Estimated by a model fitted to DFT

| formula | symmetry | system | functional | pair binding energy (Fermi level at the conduction band minimum, energy released on pairing) [eV] |
|---|---|---|---|---|
| HfZrO4 | Pc | titanium replacing hafnium next to phosphorus replacing zirconium, an ordered alloy | ML-estimated HSE06 | -0.36 |